* CuZn(110) deposited on α-cristobalite-structured SiO2(001): ML-r²SCAN+rVV10 (remark: this method failed a lab check) work of separation 1.56 J/m²
* CuZn(110) deposited on BaSO4(001): ML-r²SCAN+rVV10 (remark: this method failed a lab check) work of separation 0.41 J/m²
* Cr(110) deposited on W5Si3(101): ML-r²SCAN+rVV10 (remark: this method failed a lab check) work of separation 4.40 J/m²
* Rh(001) deposited on ReO3(110): ML-r²SCAN+rVV10 (remark: this method failed a lab check) work of separation 1.26 J/m²
* Cu3Au(111) deposited on baddeleyite-structured ZrO2(111): ML-r²SCAN+rVV10 (remark: this method failed a lab check) work of separation 0.88 J/m²
* Zn(0001) on HfN(110) (rock salt structure): ML-r²SCAN+rVV10 (remark: this method failed a lab check) work of separation 2.46 J/m²
* Cu(111) deposited on MgSiN2(010): ML-r²SCAN+rVV10 (remark: this method failed a lab check) work of separation 1.59 J/m²
* Mg(0001) deposited on Ga-ended Ti2GaC(0001): ML-r²SCAN+rVV10 (remark: this method failed a lab check) work of separation 1.87 J/m²
* Pt(111) on WO2(100) (tugarinovite structure): ML-r²SCAN+rVV10 (remark: this method failed a lab check) work of separation 2.09 J/m²
* Ni(111) deposited on TaN-ended Ta2N(11−21): ML-r²SCAN+rVV10 (remark: this method failed a lab check) work of separation 4.44 J/m²
* Ta(110) on Nb2O5(100) (B-type pentoxide structure): ML-r²SCAN+rVV10 (remark: this method failed a lab check) work of separation 3.70 J/m²
* Ni(001) deposited on Ti5Si3(10−10): ML-r²SCAN+rVV10 (remark: this method failed a lab check) work of separation 4.78 J/m²
* Cr(110) deposited on BeAl2O4(100): ML-r²SCAN+rVV10 (remark: this method failed a lab check) work of separation 1.92 J/m²
* Ir(111) deposited on TaN-ended Ta2N(−12−11): ML-r²SCAN+rVV10 (remark: this method failed a lab check) work of separation 5.29 J/m²
* Os(0001) deposited on N-ended Ti3AlN(001): ML-r²SCAN+rVV10 (remark: this method failed a lab check) work of separation 4.15 J/m²
* Zn(0001) deposited on Pd2Si(11−21): ML-r²SCAN+rVV10 (remark: this method failed a lab check) work of separation 1.98 J/m²
* Sn(100) deposited on TiB(101): ML-r²SCAN+rVV10 (remark: this method failed a lab check) work of separation 2.28 J/m²
* Rh(111) deposited on β-gallia-structured Ga2O3(100): ML-r²SCAN+rVV10 (remark: this method failed a lab check) work of separation 1.04 J/m²
* Ta(110) deposited on BaF2(111): ML-r²SCAN+rVV10 (remark: this method failed a lab check) work of separation 0.71 J/m²
* Ni(111) deposited on B-ended W2B(001): ML-r²SCAN+rVV10 (remark: this method failed a lab check) work of separation 4.68 J/m²
* CuZn(110) deposited on NiSi2(111): ML-r²SCAN+rVV10 (remark: this method failed a lab check) work of separation 2.32 J/m²
* Pb(111) deposited on ZrN(110): ML-r²SCAN+rVV10 (remark: this method failed a lab check) work of separation 1.81 J/m²
* Ca(001) deposited on C-ended WC(0001): ML-r²SCAN+rVV10 (remark: this method failed a lab check) work of separation 3.63 J/m²
* K(110) deposited on Pt2Si(100): ML-r²SCAN+rVV10 (remark: this method failed a lab check) work of separation 1.57 J/m²
* Al(001) deposited on Mo5Si3(101): ML-r²SCAN+rVV10 (remark: this method failed a lab check) work of separation 3.32 J/m²
* Re(0001) deposited on RuB2(110): ML-r²SCAN+rVV10 (remark: this method failed a lab check) work of separation 4.86 J/m²
* Bi(0001) deposited on WC-ended W2C(110): ML-r²SCAN+rVV10 (remark: this method failed a lab check) work of separation 1.62 J/m²
* CuAu(101) on Si-ended Ti3SiC2(0001) (312 MAX structure): ML-r²SCAN+rVV10 (remark: this method failed a lab check) work of separation 2.83 J/m²
* Ir(111) on RuSi(110) (caesium chloride structure): ML-r²SCAN+rVV10 (remark: this method failed a lab check) work of separation 4.57 J/m²
* CoAl(110) deposited on graphite-structured C(0001): ML-r²SCAN+rVV10 (remark: this method failed a lab check) work of separation 0.39 J/m²
* Cr(110) deposited on HfSi2(101): ML-r²SCAN+rVV10 (remark: this method failed a lab check) work of separation 3.76 J/m²
* Sc(0001) on TiAl-ended Ti3AlN(001) (antiperovskite structure): ML-r²SCAN+rVV10 (remark: this method failed a lab check) work of separation 2.79 J/m²